Compound	Symmetry	Theory	Modulus of rigidity (G) [GPa]
Ti5CoGa4	P4/mmm, tetragonal	ML-r²SCAN	71
MgTiF6	R-3	ML-r2SCAN+U+rVV10	35.0
CrRu4Zn3	R-3m, rhombohedral	ML-r²SCAN	88
CeAg3Sn3Ge2Cl13	C2/m	ML-r2SCAN+rVV10	8.3